Rough figures, taken from calculations and perturbed at random

Crystal & Symmetry & System & Theory & Remark & Result \\
\hline
monoclinic HfO2 & - & F interstitial adjacent to a single Ca atom replacing Hf & approximate HSE06 & Ca_Hf–F_i(-1) can rearrange into a lower defect; the host may rearrange around Ca_Hf–F_i(-1); Ca_Hf–F_i can rearrange into a lower defect; the host may rearrange around Ca_Hf(0); the host may rearrange around F_i(0); F_i can rearrange into a lower defect & charge-neutral pair binding energy 1.03 eV \\
2H-AlN & - & nearest-neighbour configuration of Sc on the Al sublattice and Si at a site normally held by Al & approximate HSE06 & - & binding energy at E_F = the conduction band's bottom 0.29 eV \\
wurtzite GaN & - & As substituting for N in the first coordination shell of one Mn atom in place of a host Ga atom & approximate HSE06 & - & +2/+1 level below the conduction band minimum 2.53 eV \\
HfZrO4 & Pc & Ga atom occupying a Hf site next to Sc substituting for Hf, an ordered alloy & approximate HSE06 & - & energy lowering upon pairing, Ga_Hf(-1) + Sc_Hf(-1) → Ga_Hf–Sc_Hf(-2) -0.53 eV \\
4H-SiC & - & N on C's site next to O on C's site & approximate HSE06 & - & pair binding energy at total charge +1 -0.23 eV \\